Estimates, from a fitted model

# ML-estimated band gap [eV]; ML-estimated mean atomic volume [Å³]
lithium sodium silver sulfide Li0.9Na0.1AgS = 1.84, 18.0
iridium chromium sulfide Ir6Cr32S21 = 0.50, 14.4
strontium tantalum bismuth oxide Sr2TaBiO6 (P21/c, No. 14) = 2.97, 14.8
Pt3S4 = 0.89, 17.9
AgH4ISe2 = 2.99, 19.7
P4Au = 0.89, 19.5
cadmium bismuth yttrium oxide CdBi1.94Y0.06O6 (P321, No. 150) = 1.87, 13.8
Cu2Sn0.8Si0.2S3 = 1.27, 19.7
Na1.9Ag0.1NbLiS4 = 2.59, 22
In1.85Cu0.1Se2.9 = 1.41, 28
cesium rubidium tin iodide Cs0.3Rb0.7SnI3 = 1.49, 43
Li1.84CoAg0.16Sn3S8 (Fd-3m, No. 227) = 1.25, 20
Te3P2O9 = 3.94, 14.3
Tl6CuW2O10 = 2.21, 18.2
Cs2AgBiBr3.1I2.9 = 2.06, 40
ScLiSiTe4 = 0.87, 29
iron niobium molybdenum oxide Fe2Nb0.24Mo2.76O8 = 0.98, 11.1
zinc cadmium sulfide Zn0.74Cd0.26S (P63mc, No. 186) = 3.17, 21
Ba0.16Ca1.84O6TeZn = 4.29, 12.0
SrSbBrO2 = 3.44, 20
lanthanum bismuth iron sulfide LaBiFe2S6 = 0.62, 21
ZrZn4Si2TeO13 = 4.45, 12.1
CsPr6EuSnO13 = 3.48, 16.2
rubidium palladium sulfide Rb2PdS2 = 1.79, 26